Approximate values: calculated results with some random noise added.

With the approximate r2SCAN functional, the transition level above valence band (+3/+1) for C on O's site next to P on Si's site in alpha-quartz SiO2 (P3221) (remark: the host may rearrange around C_O–P_Si(+3); C_O–P_Si(+3) may not be converged) works out to about 0.16 eV.
If approximate HSE06 is used for an oxygen–silicon divacancy (Va_{O}–Va_{Si}) in low quartz (silica) (remark: v_O–v_Si(-2) may not be converged), the resulting transition level above valence band (-1/-2) is 3.41 eV.
Going by approximate r2SCAN, the transition level above valence band (+2/+1) for a defect pair of a Ca-for-Ga substitution and a Cl-for-O substitution (Ca_{Ga}–Cl_{O}) in monoclinic gallium oxide should be about -0.34 eV.
The transition level above valence band (+1/-1) for a defect pair of a B-for-Si substitution and a N-for-O substitution (B_{Si}–N_{O}) in hafnon (hafnium silicate) (remark: B_Si–N_O(+1) has rearranged away from the named sites), according to approximate r2SCAN, is 1.2 eV.
In the approximate PBE0 description of a defect pair of a Nb-for-Hf substitution and a native O interstitial (Nb_{Hf}–O_{i}) in m-hafnium oxide (remark: the host may rearrange around Nb_Hf–O_i(-3)), the transition level above valence band (-2/-3) is 5.2 eV.
For the transition level above valence band (0/-1) of a defect pair of a Mg-for-Hf substitution and a W-for-Hf substitution (Mg_{Hf}–W_{Hf}) in monoclinic hafnium oxide (P2_1/c, No. 14), approximate PBE0 yields about 3.64 eV.
We consider F on O's site next to Li on Ga's site in beta-Ga2O3 (C2/m), for which the approximate PBE0 transition level above valence band (+1/0) is 1.6 eV.
Turning to C on O's site next to Ti on Hf's site in HfZrO4 (Pc, an ordered alloy) (remark: the host may rearrange around C_O–Ti_Hf(+4)), the approximate HSE06 transition level above valence band (+4/+2) amounts to about 3.06 eV.
Our approximate PBE0 estimate of the transition level above valence band (0/-1) for an O-for-F substitution (O_{F}) in fluorite calcium fluoride is 4.68 eV.
Turning to a defect pair of a native N interstitial and a native N interstitial (N_{i}–N_{i}) in wurtzite aluminum nitride (remark: the host may rearrange around N_i–N_i(-4); N_i–N_i(-4) may not be converged), the approximate HSE06 transition level above valence band (-2/-4) amounts to 5.6 eV.
In this work, the transition level above valence band (+1/-1) for a defect pair of a B-for-C substitution and a native C interstitial (B_{C}–C_{i}) in 4H-silicon carbide (P6_3mc, No. 186) (remark: B_C–C_i(+1) has rearranged away from the named sites) at the approximate HSE06 level is about 2.55 eV.
In this work, the transition level above valence band (+1/0) for a defect pair of a Li-for-Be substitution and a vacant O site (Li_{Be}–Va_{O}) in wurtzite beryllium oxide at the approximate r2SCAN level is about 3.39 eV.
[approximate HSE06] The transition level above valence band (+2/+1) for a defect pair of an Al-for-Y substitution and a Zr-for-Y substitution (Al_{Y}–Zr_{Y}) in cubic yttrium oxide (Ia-3, No. 206) is 0.43 eV.
Q: What is the approximate r2SCAN transition level above valence band (-1/-2) for a defect pair of an Al-for-Si substitution and an Al-for-Si substitution (Al_{Si}–Al_{Si}) in beta-silicon nitride (P6_3/m, No. 176)? A: 1.09 eV.
Density functional theory with approximate r2SCAN puts the transition level above valence band (-1/-2) for a defect pair of a single vacancy and a Li interstitial defect (Va_{Ge}–Li_{i}) in diamond-cubic germanium (Fd-3m, No. 227) (remark: the atom fills the vacancy) at 0.07 eV.
Note that the approximate HSE06 transition level above valence band (+2/+1) for a defect pair of a Hf-for-In substitution and a vacant Zn site (Hf_{In}–Va_{Zn}) in InGaZnO4 (IGZO) (P2/m, No. 10, alloy with ordered site occupancy) (remark: the host may rearrange around Hf_In–v_Zn(+2); a lower state of Hf_In–v_Zn(+2) may be missing; the host may rearrange around Hf_In–v_Zn(+1)) is -0.09 eV.
